# Estimates from a network trained on simulations for materials that may not exist (not simulated directly)

Q: What does ML-RPBE give for a CdGaRu(11-21) slab in P-62m?
A: The adsorption energy of N by RPBE is -0.03 eV.

Q: What does an ML model of the study of adsorption in HSE06+D4 (starting from r2SCAN's structures) give for a HoKTe2(10-14) slab in R-3m?
A: The adsorption energy of F by HSE06+D4 is -0.08 eV.